Estimates for ideal, clean interfaces

[ML-predicted r2SCAN+rVV10] γ′-Cu3Al(021)/hexagonal YB2(10-10): interfacial work of separation = 3.49 J/m^2
[ML-predicted r2SCAN+rVV10] monoclinic NbAs2(001)/monoclinic HgCdO2(11-1) (remark: this method failed a lab check: work of separation): interfacial work of separation = 3.14 J/m^2
[ML-predicted r2SCAN+rVV10] P21/m ZrS3(001) on P42/mnm MgTa2O6(101): interfacial work of separation = 0.24 J/m^2
[ML-predicted r2SCAN+rVV10] monoclinic Ni3Sn4(001)/cubic LaMg(100): interfacial work of separation = 2.29 J/m^2
[ML-predicted r2SCAN+rVV10] Cmcm SrSn(010) on P63mc AlN(11-20) (remark: this method failed a lab check: work of separation): interfacial work of separation = 0.79 J/m^2
[ML-predicted r2SCAN+rVV10] Pm-3n Mo3Si(110) on Fddd RuGa2(111) (remark: this method failed a lab check: work of separation): interfacial work of separation = 4.01 J/m^2
[ML-predicted r2SCAN+rVV10] tetragonal Cr5B3(001)/hexagonal ZrB2(11-20): interfacial work of separation = 5.07 J/m^2
[ML-predicted r2SCAN+rVV10] C15 NdMg2(111)/rhombohedral PrAlO3(0001) (remark: this method failed a lab check: work of separation): interfacial work of separation = 1.6 J/m^2
[ML-predicted r2SCAN+rVV10] α-Al(110)/tetragonal Nb5Te4(110): interfacial work of separation = 0.83 J/m^2
[ML-predicted r2SCAN+rVV10] fcc Pd(111)/α-W(110): interfacial work of separation = 5.31 J/m^2
[ML-predicted r2SCAN+rVV10] hexagonal WC(10-10)/AlB2-type ThNi2(0001): interfacial work of separation = 4.73 J/m^2
[ML-predicted r2SCAN+rVV10] fcc Pd(100)/cubic ZnSe(100) (remark: this method failed a lab check: work of separation): interfacial work of separation = 2.18 J/m^2
[ML-predicted r2SCAN+rVV10] cubic FeCo(110)/rhombohedral NiS(11-20): interfacial work of separation = 3.1 J/m^2
[ML-predicted r2SCAN+rVV10] orthorhombic MgSiN2(100)/Ruddlesden-Popper Ba2ZrS4(001): interfacial work of separation = 1.35 J/m^2
[ML-predicted r2SCAN+rVV10] tetragonal YSi2(101)/orthorhombic Cr3C2(001): interfacial work of separation = 3.4 J/m^2
[ML-predicted r2SCAN+rVV10] Td-WTe2(001)/cubic TmAu(110): interfacial work of separation = 1.26 J/m^2
[ML-predicted r2SCAN+rVV10] cubic TaC(100)/cubic FeNi3(100): interfacial work of separation = 3.3 J/m^2
[ML-predicted r2SCAN+rVV10] hexagonal MoSe2(0001)/cubic LiI(111): interfacial work of separation = 0.26 J/m^2
[ML-predicted r2SCAN+rVV10] tetragonal CoSn2(101)/cubic K2Pt(110) (remark: this method failed a lab check: work of separation): interfacial work of separation = 1.23 J/m^2
[ML-predicted r2SCAN+rVV10] R-3m NaYS2(0001) on Fd-3m Ge(100): interfacial work of separation = 0.46 J/m^2
[ML-predicted r2SCAN+rVV10] tetragonal W5Si3(100)/cubic MgAg(100): interfacial work of separation = 2.19 J/m^2
[ML-predicted r2SCAN+rVV10] hexagonal ZrNi3(10-11)/tetragonal Ta2Ni(101): interfacial work of separation = 5.42 J/m^2
[ML-predicted r2SCAN+rVV10] V(110) on CdF2(110) (remark: this method failed a lab check: a work of adhesion's change between two substrates): interfacial work of separation = 2.8 J/m^2
[ML-predicted r2SCAN+rVV10] D03 LaMg3(111)/B2 VTc(110): interfacial work of separation = 2.81 J/m^2
[ML-predicted r2SCAN+rVV10] orthorhombic RbO(011)/rhombohedral CdCl2(0001): interfacial work of separation = 0.24 J/m^2
[ML-predicted r2SCAN+rVV10] orthorhombic CuTe(001)/trigonal CaI2(0001) (remark: this method failed a lab check: work of separation): interfacial work of separation = 0.19 J/m^2
[ML-predicted r2SCAN+rVV10] cubic YH2(111)/SiC(100) [F-43m] (remark: this method failed a lab check: work of separation): interfacial work of separation = 3.93 J/m^2
[ML-predicted r2SCAN+rVV10] Pm-3m MgAu(110) on P6/mmm HfB2(0001): interfacial work of separation = 3.42 J/m^2
[ML-predicted r2SCAN+rVV10] L10 MnPt(110)/δ-Ni2Si(001): interfacial work of separation = 3.75 J/m^2
[ML-predicted r2SCAN+rVV10] face-centered cubic Ni(100)/cubic MgTe2(100) (remark: this method failed a lab check: work of separation): interfacial work of separation = 1.77 J/m^2
[ML-predicted r2SCAN+rVV10] P6/mmm NdGa2(10-11) on R-3m CsICl2(01-12) (remark: this method failed a lab check: work of separation): interfacial work of separation = 1.54 J/m^2
[ML-predicted r2SCAN+rVV10] I4/mmm WSi2(001) on P63/mmc CuS(0001): interfacial work of separation = 2.19 J/m^2